Properties predicted by machine learning for materials that may not exist (not first-principles results)

HfF4 [Fdd2] was studied in ML-r2SCAN and HSE06, where its highest shear-mode piezoelectric charge coefficient equals 7 pC/N.

Within ML-DFT (r2SCAN), CoFe2N3 [P-62m] is found to have a Fermi velocity v_F (rms) of 2.3 ×10⁵ m/s.

Within ML-r2SCAN+rVV10, AlPdPt [P63/mmc] is found to have an E_coh per atom of 5.6 eV per atom.

Bi2ZrCaLi2O7 [R3] was studied in ML-DFT (r2SCAN), where its phonon free energy F_ph(1000 K) equals -265 meV atom⁻¹.